Surrogate-model predictions for real and hypothetical materials (not simulated directly).

Ac2Ge2Te5 (space group P-3m1) was studied in ML-r2SCAN+rVV10, where its gap slope with pressure equals -94 meV/GPa.